Learned estimates of DFT results for possibly hypothetical materials (not first-principles results).

Within ML-r2SCAN, Nd2OSe2 in P21/c (remark: 4f levels left out) is found to have a pressure derivative of the band gap of -17 meV/GPa.